These calculated values have been blurred a little, so none is exact.

With the approximate dielectric-dependent hybrid+SOC functional, the valence band offset E_v(first layer) − E_v(second layer) for the interface of β-(Al0.375Ga0.625)2O3 with β-(Al0.25Ga0.75)2O3, (001) orientation, at the in-plane lattice constant of β-Al0.75Ga1.25O3 (remark: this method failed a lab check: barrier for holes) works out to about -0.09 eV.
If you need the pair binding energy (neutral defects, energy cost of separating the pair) for the Al–Li complex (Al_Hf–Li_i) in baddeleyite-type hafnium oxide, approximate HSE gives about 5.53 eV.
The table lists the approximate r²SCAN band offset shift (In0.25Ga0.75As − GaAs) for Fe replacing Ga or In at the interface of In0.25Ga0.75As grown on GaAs(001) (areal density 1.56 × 10¹⁴ cm⁻²) as 0.01 eV.
The entry for W diffusing interstitially in rutile tin dioxide (3+ charge state, unpaired electrons: 1) (remark: r2SCAN's barrier changed by +0.36 eV from the smaller supercell to the larger, so it may not be converged in the cell's size; In r2SCAN, at the lowest form, a mostly filled level lies 0.40 eV above the host's conduction edge, so with that method's gap the defect may not hold this charge there) records the approximate r²SCAN E_mig within the (0 0 1) plane as 1.19 eV.
For the ΔE relative to the closest pair (lowest found, q = -2, d = 4.86 Å) for the Al–vacancy complex (Al_Zn–V_In) in IGZO (InGaZnO4) (P2/m, no. 10, compositionally ordered alloy) (remark: Al_Zn–v_In can rearrange into a lower defect), the approximate r²SCAN value is 0.04 eV.
Estimated E_mig within the (0 0 1) plane for H diffusing interstitially in bulk 2H-tungsten diselenide (1+ charge state) (approximate HSE): about 1.44 eV.
Approximate r²SCAN (0/+) CTL above the VBM for the Hf–N complex (Hf_Ga–N_O) in monoclinic gallium oxide: about 1.46 eV.
Q: What is the approximate HSE pair binding energy (neutral defects, energy cost of separating the pair) for the F–H complex (F_O–H_i) in zinc oxide (ZnO)? A: about 0.23 eV.
Next is the Be–Mg complex (Be_Ga–Mg_Ga) in β-gallium oxide, where approximate r²SCAN puts the ΔE relative to the closest pair (lowest found, q = -2, d = 4.47 Å) at -0.22 eV.
Approximate HSE predicts the metastable (2+/3+) CTL below the CBM for the Sb–vacancy complex (Sb_Ge–V_O) in tetragonal germanium dioxide to be about 2.3 eV.
As for the Na–F complex (Na_Ca–F_i) in calcium fluoride (CaF2) (Fm-3m, no. 225), the pair binding energy ((Na_Ca–F_i)′ formed from Na_Ca′ + F_i×, energy cost of separating the pair) with approximate r²SCAN comes out at about 0.4 eV.
What does approximate PBE0 give for the (2−/0) CTL above the VBM of the La–La complex (La_Hf–La_Hf) in HZO (HfZrO4) (Pc, no. 7, compositionally ordered alloy) (remark: the host may rearrange around La_Hf–La_Hf(0); La_Hf–La_Hf(-2) can rearrange into a lower defect; La_Hf–La_Hf can rearrange into a lower defect)? about 2.0 eV.
Here the (0/+) CTL below the CBM for La on Al's site next to Zr on Al's site in alpha-Al2O3 (R-3c) is given by approximate HSE as 1.81 eV.
In this work, the pair binding energy (neutral defects, energy cost of separating the pair) for the Se–vacancy complex (Se_S–V_Mo) in 2H-molybdenum disulfide at the approximate HSE level is about 0.09 eV.
